ML estimates for materials that may not exist (not simulated directly):

When Na₃Nd(BO₃)₂ in No. 5 is calculated with ML-r²SCAN (remark: 4f levels left out), the predicted direct band gap is 4.40 eV.
We ran ML-r²SCAN+rVV10 on PbGdCuTe₃ in No. 63 and found that its predicted direct band gap is 0.95 eV.
When NaKBi₂Cl₈ in No. 65 is calculated with ML-HSE, the predicted direct band gap is 3.82 eV.
When BaCoF₃ in No. 51 is calculated with ML-r²SCAN+U, the predicted direct band gap is 2.91 eV.
When K5Ge2Se5 in P-1 is calculated with ML-HSE, the predicted direct band gap is 2.46 eV.
When Rb₇PuCr₃F₁₉ in No. 62 is calculated with ML-r²SCAN+U, the predicted direct band gap is 1.62 eV.
We ran ML-r²SCAN on AlAg₃PdO₄ in No. 2 and found that its predicted direct band gap is 0.88 eV.
When C4H10Cl2N2CoO2 in P21/c is calculated with ML-r²SCAN+rVV10, the predicted direct band gap is 2.00 eV.